{"formula": "Si3Ge/Zr2La2O7 interface", "xc": "ML-r2SCAN with hybrid band edges", "remark": "a learned potential made the glass; this method failed a lab check", "electron barrier [eV]": 1.92}
{"formula": "Rb2NiTiO4 (rubidium nickel titanium oxide)", "sg": "#57", "xc": "ML-r2SCAN+U, with HSE06's ε∞", "static dielectric constant": 9.0}
{"formula": "Cu2BeSnTe2S2", "sg": "#5", "case": "point defect Ni_Cu", "xc": "an ML model of the study of a defect (r2SCAN, against HSE06's band edges)", "remark": "further charges may be stable", "defect's formation energy in mid-gap, under the growth that favours it [eV]": 0.62}
{"formula": "NiRhSi (nickel rhodium silicide)", "sg": "#20", "xc": "ML-DFT (r2SCAN)", "shear modulus [GPa]": 79}
{"formula": "Rb2TeS2", "sg": "#36", "xc": "ML-r2SCAN+rVV10", "shear modulus [GPa]": 11.8}
{"formula": "LaH2 contact on diamond(110)", "xc": "ML-r2SCAN with HSE06 band edges", "remark": "this method failed a lab check", "electron barrier [eV]": 4.10}
{"formula": "a-Ga7S51Te42", "xc": "ML-r2SCAN+D3", "remark": "a learned potential made the glass", "formation energy [eV/atom]": -0.03}
{"formula": "GeIrSe(001)", "sg": "#4", "xc": "ML-r2SCAN+rVV10", "surface energy [J/m²]": 1.25}
{"formula": "HfTa2CrSn4W2", "sg": "Pmm2", "xc": "ML-DFT (r2SCAN)", "plasma frequency [eV]": 2.78}
{"formula": "GaH3C3N5", "sg": "#14", "xc": "ML-r2SCAN+rVV10", "hole mass [m_e]": 6.2}
{"formula": "In2CuAgPt12 intermetallic", "sg": "#10", "xc": "ML-DFT (r2SCAN)", "plasma frequency [eV]": 4.93}
{"formula": "U3Mn2FeC (uranium manganese iron carbide)", "sg": "#227", "xc": "ML-DFT (r2SCAN)", "estimated band gap [eV]": 0.00}